Read every value below as a machine-learned estimate of what the stated method would give, not as a calculation or measurement. Some random noise has been added.

The work of separation (relaxed, with the impurity staying on whichever surface gives the lower energy) for Rh(111) on HfO2(001) (baddeleyite structure) with a sheet density of 1.3e15 Cl atoms per cm² where the two meet (remark: not checked against measurements), according to ML-estimated r2SCAN, is about 0.5 J/m².
Note on the Te_Si substitutional defect at the Tl/Si(001) interface (remark: an idealized interface): segregation energy (minimum dopant energy over interface sites minus its energy within the semiconductor) with ML-estimated r2SCAN is about -2.16 eV.
The interface segregation energy that ML-estimated r2SCAN assigns to the Nb_i defect in the interfacial region of Hf2Ga (relaxed from COD 1524524)/SiGe(001) (remark: an idealized interface) is -2.4 eV.
ML-estimated HSE06 | monoclinic ZrO2 with Hf occupying one Zr site sitting right next to the Na interstitial | neutral-state binding energy | about 1.20 eV
System: Mg occupying one Ga site and Na at an interstitial site in adjacent positions in the zinc-blende GaAs lattice; functional: ML-estimated HSE06; neutral binding energy (referenced to the two isolated neutral defects, positive if pairing is favoured): 2.2 eV.
The table lists the ML-estimated HSE06 binding energy (drop in energy from two distant neutral defects to one neutral pair) for a defect pair in SiGe, ordered as zinc blende (the real alloy is random) with Br substituting for Ge next to one Co atom in an interstitial position as about 1.95 eV.
[ML-estimated HSE06] The binding energy (energy released when two neutral defects form a neutral pair) for the nearest-neighbour pair of In occupying one Ge site and Ga at a site normally held by Si in SiGe is about 0.2 eV.
Going by ML-estimated r2SCAN, the film-substrate work of separation (including relaxation, with the impurity remaining on the surface where it is more stable) for the Li(110)/N-ended ε-Fe2N-type Ta2N(-12-11) stack with N at 0.17 monolayer coverage between the layers (remark: not checked against measurements) should be 2.5 J/m2.
The ML-estimated HSE06 value of the total association energy (energy released when the vacancy and all dopants come together, all species neutral) for the vacancy-centred ZnGa2V cluster in Si (Fd-3m) is 4.3 eV.
What does ML-estimated HSE06 give for the defect binding energy (pair and separate parts all uncharged, positive means bound) of substitutional S on the O site and an extra Ta atom between lattice sites in adjacent positions in the TiO2 (I41/amd) lattice? about 0.1 eV.
Q: What is the ML-estimated r2SCAN bulk-to-interface transfer energy (dopant energy at the best interface site minus that in the semiconductor) for the P_Si substitutional defect in the interfacial region of Sb/Si(111) (remark: an idealized interface)? A: -0.8 eV.
Q: What is the ML-estimated r2SCAN interfacial segregation energy (energy at the preferred interface site, taking the semiconductor interior as zero) for B occupying one Si site at the buried interface of LuSi (CrB type)-covered SiGe(001) (remark: an idealized interface)? A: about -1.00 eV.
